Surrogate-model predictions

Within ML-predicted HSE06 hybrid DFT, Ca on Sc's site next to Sn on Sc's site in cubic Sc2O3 (Ia-3) is found to have a binding energy ((Ca$_{\mathrm{Sc}}$-Sn$_{\mathrm{Sc}}$)$^{0}$ formed from Ca$_{\mathrm{Sc}}^{1-}$ + Sn$_{\mathrm{Sc}}^{1+}$, energy released on pairing) of 0.33 eV.
Cd on Cu's site next to Na on Cu's site in Cu2O (Pn-3m) was studied in ML-estimated HSE06 hybrid DFT, where its binding energy (neutral pair from neutral constituents, energy released on pairing) equals 0.12 eV.
Substitutional Hf on the Ti site complexed with substitutional Y on the Ti site in tetragonal STO (I4/mcm) was studied in ML-estimated HSE06 hybrid DFT, where its binding energy ((Hf$_{\mathrm{Ti}}$-Y$_{\mathrm{Ti}}$)$^{1-}$ formed from Hf$_{\mathrm{Ti}}^{0}$ + Y$_{\mathrm{Ti}}^{1-}$, energy released on pairing) equals -0.19 eV.
Within ML-HSE06 hybrid DFT, Br on O's site next to P on Hf's site in monoclinic HfO2 (P21/c) is found to have a binding energy (Fermi level at the host's own trapped hole's level, energy released on pairing) of 0.64 eV.
Within ML-HSE06 hybrid DFT, Lu on Si's site next to interstitial Mn in diamond cubic Si (Fd-3m) is found to have a binding energy ((Lu$_{\mathrm{Si}}$-Mn$_{\mathrm{i}}$)$^{1+}$ formed from Lu$_{\mathrm{Si}}^{0}$ + Mn$_{\mathrm{i}}^{1+}$, energy released on pairing) of 1.25 eV.
Within ML-predicted HSE06 hybrid DFT, substitutional Ge on the Al site complexed with substitutional Na on the Al site in aluminum nitride (AlN) is found to have a binding energy (neutral pair from neutral constituents, energy released on pairing) of 4.83 eV.
Within surrogate HSE06 hybrid DFT, substitutional Ge on the Zn site complexed with substitutional Mg on the Zn site in IGZO (InGaZnO$_4$) (P2/m) (long-range-ordered alloy) is found to have a binding energy ((Ge$_{\mathrm{Zn}}$-Mg$_{\mathrm{Zn}}$)$^{2+}$ formed from Ge$_{\mathrm{Zn}}^{2+}$ + Mg$_{\mathrm{Zn}}^{0}$, energy released on pairing) of 0.01 eV.
Al on Si's site next to Sc on Si's site in beta-Si3N4 (P63/m) was studied in ML-HSE06 hybrid DFT, where its binding energy (E$_F$ at midgap, energy released on pairing) equals -0.74 eV.